Surrogate-model predictions

- ferroelectric orthorhombic hafnium oxide, B–La defect pair (B_Hf–La_Hf): surrogate DFT-HSE06 binding energy (positive if they attract) (B_Hf(0) + La_Hf(0) → B_Hf–La_Hf(0)) 1.65 eV